Surrogate-model predictions

{"formula": "bixbyite In2O3", "case": "Sr on the In site paired with a In vacancy in the -4 charge state", "xc": "ML-estimated r2SCAN", "diffusion barrier [eV]": 2.26}
{"formula": "YOF", "sg": "R-3m", "case": "Fe on the Y site paired with a Y vacancy in the -3 charge state, rhombohedral", "xc": "ML-HSE06", "kinetic barrier to long-range diffusion [eV]": 2.75}
{"formula": "AlAs", "case": "-1 state of the Cl_As-V_As pair, zinc-blende", "xc": "ML-estimated HSE06", "migration energy [eV]": 2.78}
{"formula": "SiC", "sg": "P63mc", "case": "+3 state of Bi atom at an interstitial site, 4H", "xc": "surrogate HSE06", "migration energy [eV]": 3.19}
{"formula": "GeO2", "sg": "P3121", "case": "Bi(i) in charge state +3, α-quartz", "xc": "ML-r2SCAN", "migration enthalpy [eV]": 0.91}
{"formula": "ZnS", "case": "Ru_i with charge +2, zinc-blende", "xc": "estimated HSE06", "hopping barrier for long-range diffusion [eV]": 1.35}
{"formula": "Si2N2O", "sg": "Cmc21", "case": "Lu interstitial with charge +3, orthorhombic", "xc": "surrogate HSE06", "long-range migration barrier [eV]": 1.41}
{"formula": "MgO", "case": "Cl interstitial carrying total charge +1, rock-salt", "xc": "surrogate r2SCAN", "long-range migration barrier [eV]": 1.47}
{"formula": "cuprite Cu2O", "case": "interstitially diffusing P [+1]", "xc": "ML-r2SCAN", "energy barrier for diffusion (excluding formation) [eV]": 1}
{"formula": "wurtzite ZnO", "case": "Mn_Zn with a neighbouring V_Zn with charge 0", "xc": "ML-HSE06", "migration barrier [eV]": 1.54}
{"formula": "MoS2", "case": "Sb interstitial [+3], bulk 2H", "xc": "ML-predicted r2SCAN", "migration enthalpy [eV]": 1.46}
{"formula": "GaAs", "sg": "F-43m", "case": "Hf migration by the interstitial mechanism, zinc-blende, charge +2", "xc": "ML-predicted r2SCAN", "kinetic barrier to long-range diffusion [eV]": 1.62}
{"formula": "GaN", "case": "Cl_N bound to a nearest-neighbour N vacancy with charge +3, wurtzite", "xc": "surrogate r2SCAN", "migration barrier [eV]": 3.9}
{"formula": "ZrO2", "case": "B_i [+1], monoclinic", "xc": "surrogate r2SCAN", "migration barrier [eV]": 1.36}
{"formula": "LaAlO3", "sg": "R-3c", "case": "interstitial Sn diffusion, rhombohedral, charge +2", "xc": "ML-estimated HSE06", "diffusion barrier [eV]": 1.37}
{"formula": "SrTiO3", "sg": "I4/mcm", "case": "Sc migration by the interstitial mechanism, tetragonal, charge +3", "xc": "ML-estimated r2SCAN", "rate-limiting migration barrier [eV]": 1.54}
{"formula": "silicon", "case": "interstitial Co with charge +3", "xc": "ML-r2SCAN", "diffusion barrier [eV]": 0.96}
{"formula": "LiTaO3", "case": "mobile interstitial Pd carrying total charge +2, rhombohedral", "xc": "ML-estimated HSE06", "hopping barrier for long-range diffusion [eV]": 1.9}
{"formula": "ZnTe", "sg": "F-43m", "case": "Ga migration by the interstitial mechanism, zinc-blende, charge +3", "xc": "ML-estimated HSE06", "long-range migration barrier [eV]": 1.07}
{"formula": "TiSi2", "sg": "Fddd", "case": "O on the Ti site paired with a Ti vacancy, C54", "xc": "surrogate r2SCAN", "rate-limiting migration barrier [eV]": 4}
{"formula": "bcc Mo", "case": "F_Mo-V_Mo pair", "xc": "estimated r2SCAN", "rate-limiting migration barrier [eV]": 1.18}
{"formula": "Si3N4", "case": "+1 state of Ti in interstitial configuration, β-phase", "xc": "ML-r2SCAN", "migration energy [eV]": 0.94}
{"formula": "InGaAs2", "sg": "P-4m2", "case": "W migration by the interstitial mechanism, ordered zinc-blende, charge 0", "xc": "estimated r2SCAN", "diffusion barrier [eV]": 0.91}
{"formula": "CdTe", "case": "diffusing Ti interstitials carrying total charge 0, zinc-blende", "xc": "ML-estimated HSE06", "hopping barrier for long-range diffusion [eV]": 0.72}